Note: every value here is a machine-learned estimate of the named method's result; none was calculated or measured. Some random noise has been added.

Result for As on the O site next to N on the O site in rhombohedral LaAlO3 (R-3c), estimated HSE06 level, E_bind (neutral pair from neutral constituents, positive means attraction): about 0.61 eV.
[estimated r2SCAN] The segregation energy (best interface site versus semiconductor bulk, negative values favour pile-up) for the Ga_Si substitutional defect at the Si(001) face beneath a layer of Sn (remark: an idealized interface) is -0.6 eV.
Turning to As on S's site next to Au on Mo's site in 2H-MoS2 (P63/mmc), the estimated HSE06 pairing energy for neutral pair from neutral constituents (energy cost of separating the pair) amounts to 0.7 eV.
For reference, the estimated HSE06 pair binding energy for neutral pair from neutral constituents (positive = bound) for Sc on Si's site next to interstitial N in diamond cubic Si (Fd-3m) is about 3.0 eV.
[estimated r2SCAN] The separation energy per unit area (after relaxation, impurity kept on the side that minimizes the energy) for the TiN(001)/MoSi$_2$(001) interface with 1/3 ML of H (remark: not checked against measurements) is 1.08 J m-2.
The predicted dopant segregation energy (positive if the dopant prefers the semiconductor interior to every interface site) for Fe at an interstitial site sitting between the Y film and the Ge(001) surface (remark: an idealized interface), using estimated r2SCAN, is -2.4 eV.
We consider substitutional S on the Ge site in the interfacial region of La/Ge(111) (remark: an idealized interface), for which the estimated r2SCAN best-site segregation energy is -7.1 eV.
In the estimated r2SCAN description of a single Sb atom replacing Ge at the plane of contact between Mo$_3$Si and Ge(001) (remark: an idealized interface), the segregation energy (negative when the best interface site is more stable than a site inside the semiconductor) is -0.9 eV.
For a hydrogen–chlorine defect pair (H_i–Cl_O) in B1 magnesium oxide, the binding energy (neutral defects, positive if bound) at the estimated HSE06 level of theory is about 0.6 eV.
The separation energy per unit area (after relaxation, impurity kept on the side that minimizes the energy) for Cr(110) bonded to TaC(110) with 4.8 C atoms per square nanometre in between (remark: this method has passed no lab check, and failed one on pairs that react), according to estimated r2SCAN+rVV10, is about 4.05 J m-2.
When S on the Si sublattice at the buried interface of Hf$_2$Si-covered SiGe(001) (remark: an idealized interface) is treated with estimated r2SCAN, the segregation energy (negative when the best interface site is more stable than a site inside the semiconductor) is -3.4 eV.
The entry for the Li interstitial placed at the Ta$_{0.6}$Si$_{0.4}$O$_{2.3}$-on-Si(001) interface (remark: an idealized interface; a learned potential made the glass) records the estimated r2SCAN best-site segregation energy (interface minus semiconductor interior) as -2.0 eV.
For the relaxed work of adhesion of the interface between Tl(0001) and TaN-terminated Ta$_2$N(11$\bar{2}$1) containing 8.8e14 atoms/cm² of Cl (remark: this method has passed no lab check, and failed one on pairs that react), estimated r2SCAN+rVV10 yields 0.5 J m-2.
With the estimated HSE06 functional, the binding energy (positive if they attract) (between neutral defects) for a substitutional carbon impurity next to a platinum interstitial defect (C_Si–Pt_i) in diamond cubic silicon (Fd-3m, #227) works out to 0.9 eV.
